{"formula": "In₀.₁₈₇₅Ga₀.₈₁₂₅N/Mg₀.₃₁₂₅Cd₀.₂₅Zn₀.₄₃₇₅O heterostructure, strained to ZnO (101̄0)", "xc": "ML-HSE06+SOC", "remark": "this method failed a lab check", "valence band offset (first layer relative to the second layer) [eV]": 0.32}
{"formula": "Si₀.₂₅Ge₀.₇₅/In₀.₁₂₅Ga₀.₈₇₅As₀.₇₅P₀.₂₅ heterostructure, strained to Al₀.₁₈₇₅Ga₀.₈₁₂₅As (110)", "xc": "ML-HSE06+SOC", "remark": "this method failed a lab check", "valence band offset (first layer relative to the second layer) [eV]": 0.49}
{"formula": "GaAs/InAs heterostructure, strained to GaAs (001)", "xc": "ML-HSE06+SOC", "remark": "this method failed a lab check", "valence band offset (first layer relative to the second layer) [eV]": -0.35}
{"formula": "In₀.₅Al₀.₅As/In₀.₅Al₀.₅As heterostructure, strained to In₀.₃₇₅Al₀.₆₂₅As (001)", "xc": "ML-HSE06+SOC", "remark": "this method failed a lab check", "valence band offset (first layer relative to the second layer) [eV]": 0.00}
{"formula": "Al₀.₄₃₇₅Ga₀.₅₆₂₅P₀.₆₈₇₅Sb₀.₃₁₂₅/Al₀.₅Ga₀.₅As heterostructure, strained to GaAs (001)", "xc": "ML-HSE06+SOC", "remark": "this method failed a lab check", "valence band offset (first layer relative to the second layer) [eV]": 0.29}
{"formula": "GaAs/ZnSe₀.₈₁₂₅Te₀.₁₈₇₅ heterostructure, strained to InP (001)", "xc": "ML-HSE06+SOC", "remark": "this method failed a lab check", "valence band offset (first layer relative to the second layer) [eV]": 0.67}
{"formula": "GaAs₀.₅Sb₀.₅/GaSb heterostructure, strained to GaSb (001)", "xc": "ML-HSE06+SOC", "remark": "this method failed a lab check", "valence band offset (first layer relative to the second layer) [eV]": -0.08}
{"formula": "In₀.₀₆₂₅Al₀.₉₃₇₅As/In₀.₃₁₂₅Al₀.₅Ga₀.₁₈₇₅P heterostructure, strained to GaAs (001)", "xc": "ML-HSE06+SOC", "remark": "this method failed a lab check", "valence band offset (first layer relative to the second layer) [eV]": 0.23}
{"formula": "InAs₀.₅₆₂₅P₀.₄₃₇₅/InP heterostructure, strained to InAs (001)", "xc": "ML-HSE06+SOC", "remark": "this method failed a lab check", "valence band offset (first layer relative to the second layer) [eV]": 0.14}
{"formula": "GaP₀.₉₃₇₅Sb₀.₀₆₂₅/In₀.₃₁₂₅Al₀.₆₈₇₅P heterostructure, strained to AlP (001)", "xc": "ML-HSE06+SOC", "remark": "this method failed a lab check", "valence band offset (first layer relative to the second layer) [eV]": 0.48}
{"formula": "Zn₀.₂₅Cd₀.₇₅Se₀.₃₁₂₅Te₀.₆₈₇₅/Zn₀.₂₅Mg₀.₇₅Te heterostructure, strained to CdTe (001)", "xc": "ML-HSE06+SOC", "remark": "this method failed a lab check", "valence band offset (first layer relative to the second layer) [eV]": 0.41}
{"formula": "ZnO/In₀.₂₅Al₀.₃₁₂₅Ga₀.₄₃₇₅N heterostructure, strained to ZnO (0001)", "xc": "ML-HSE06+SOC", "remark": "this method failed a lab check", "valence band offset (first layer relative to the second layer) [eV]": 0.06}
{"formula": "InAs0.9375Sb0.0625/In0.625Ga0.375As0.5625Sb0.4375 on InP(001)", "xc": "ML-HSE06+SOC", "remark": "this method failed a lab check", "valence band offset (first layer relative to the second layer) [eV]": -0.32}
{"formula": "Al0.9375Ga0.0625Sb/Al0.75Ga0.25As0.4375Sb0.5625 on GaSb(001)", "xc": "ML-HSE06+SOC", "remark": "this method failed a lab check", "valence band offset (first layer relative to the second layer) [eV]": 0.06}
{"formula": "Al₀.₄₃₇₅Ga₀.₅₆₂₅As/Si heterostructure, strained to Si₀.₃₁₂₅Ge₀.₆₈₇₅ (001)", "xc": "ML-HSE06+SOC", "remark": "this method failed a lab check", "valence band offset (first layer relative to the second layer) [eV]": -0.04}
{"formula": "Mg₀.₃₁₂₅Zn₀.₆₈₇₅O/Cd₀.₀₆₂₅Zn₀.₉₃₇₅O heterostructure, strained to GaN (101̄0)", "xc": "ML-HSE06+SOC", "remark": "this method failed a lab check", "valence band offset (first layer relative to the second layer) [eV]": -0.32}